compound & symmetry & theory & second-order elastic constant C12 [GPa] \\
\hline
orthorhombic LaPtPd₂ & Amm2, orthorhombic & ML-DFT (r2SCAN) & 105 \\
triclinic In₇GaSi₈Sb₈ & P1̄, triclinic & ML-r2SCAN+rVV10 & 36 \\
orthorhombic LiCuPO₄ & Cmce, orthorhombic & ML-DFT (r2SCAN) & 52 \\
tetragonal Y₆Sc₃Nb₂InSn₂N & P4/mmm, tetragonal & ML-DFT (r2SCAN) & 49 \\
Nb3NiRh8 & R-3m & ML-DFT (r2SCAN) & 184 \\
monoclinic Pb₂Te₃O₈ & C2/c, monoclinic & ML-r2SCAN+rVV10 & 19 \\
cubic AgScIr₄ & F4̄3m, cubic & ML-DFT (r2SCAN) & 201 \\
NaMgB5O9 & P21/c & ML-DFT (r2SCAN) & 33 \\
Cs7Fe3O8 & P-1 & ML-r2SCAN+U & 24 \\
Pd2Be & I4/mmm & ML-DFT (r2SCAN) & 118 \\
La3YbTm3MnAg & Imm2 & ML-DFT (r2SCAN) & 25 \\
tetragonal Co₂GaAl & P4/mmm, tetragonal & ML-DFT (r2SCAN) & 117 \\
orthorhombic RuCoZn₂ & Amm2, orthorhombic & ML-DFT (r2SCAN) & 126 \\
rhombohedral La₈Gd₄Al₃Au₉ & R3̄m, rhombohedral & ML-DFT (r2SCAN) & 52 \\
hexagonal LaTi₂Mg₆ & P6/mmm, hexagonal & ML-DFT (r2SCAN) & 26 \\
monoclinic Ba₃CaHfIn₂Bi₆ & Cm, monoclinic & ML-r2SCAN+rVV10 & 23 \\
orthorhombic Ta₂Ir₃Ni₃ & Immm, orthorhombic & ML-DFT (r2SCAN) & 230 \\
tetragonal Sr₅In₁₀Si₅Br₃Cl₂ & I4mm, tetragonal & ML-DFT (r2SCAN) & 27 \\
orthorhombic CaSrMg₄ & Immm, orthorhombic & ML-DFT (r2SCAN) & 16 \\
rhombohedral Nb₂V₃Au & R3̄m, rhombohedral & ML-DFT (r2SCAN) & 143 \\
Rb2TeO3 & C2/m & ML-DFT (r2SCAN) & 16 \\
Sc2NiGa & P4/mmm & ML-DFT (r2SCAN) & 75 \\
monoclinic LiCoS₂ & P2₁/m, monoclinic & ML-DFT (r2SCAN) & 40 \\
Mn5Co & Cmmm & ML-DFT (r2SCAN) & 70 \\
monoclinic Al₂Te₃As₂Se & P2, monoclinic & ML-r2SCAN+rVV10 & 16 \\
monoclinic Sr₂Ag₂Cd₂S₅ & C2/m, monoclinic & ML-DFT (r2SCAN) & 38 \\
monoclinic Li₁₀Ga₁₄O₂₅Br₂ & Cc, monoclinic & ML-DFT (r2SCAN) & 66 \\
orthorhombic La₂NiPdSi₄ & Amm2, orthorhombic & ML-DFT (r2SCAN) & 69 \\
monoclinic ZnCrO(PO₄) & C2/c, monoclinic & ML-r2SCAN+U & 89 \\
tetragonal Zr₆Zn₂Co₂Ni & P4/mbm, tetragonal & ML-DFT (r2SCAN) & 91 \\
tetragonal Sc₂MnGaC & P4/mmm, tetragonal & ML-DFT (r2SCAN) & 26 \\
ThSc8Zn2N10 & I4/mmm & ML-DFT (r2SCAN) & 108 \\